amorphous (La0.89Y0.11)2O3 by ML-r²SCAN+rVV10 (remark: a learned potential made the glass) -> mass density ρ_m 6.1 g/cm3
triclinic CaPS4 (space group P-1, no. 2) by ML-r²SCAN+rVV10 -> hole effective mass m_p* 2.4 mₑ
cubic Ca2Y4CoRh2S12 (space group Fd-3m, no. 227), fluorine incorporated on the sulfur sublattice by ML-r²SCAN+rVV10 with HSE06 band edges (remark: further charges may be stable) -> (1+/0) thermodynamic transition level above the valence band edge 1.5 eV
Ti3SiC2/4H-SiC(000-1) by ML-DFT (r2SCAN) -> interface energy 0.3 J m⁻²
MoNi3 on CdS(000-1) by ML-r²SCAN with HSE06 band edges (remark: this method failed a lab check) -> n-type Schottky barrier height 0.5 eV
amorphous S-Sb-Ge-Si (30 at.% Sb, 26 at.% Ge and 8 at.% Si, balance S) by ML-r²SCAN+D3 (remark: a learned potential made the glass) -> formation energy -0.2 eV per atom
Pt3Sn(111)–ML Bi2Se3 interface by ML-r²SCAN+rVV10 -> unrelaxed interfacial cleavage energy 0.8 J m⁻²
Ag, single vanadium impurity atom by ML-DFT (r2SCAN) -> heat of solution ΔH_sol from the pure element 1.0 eV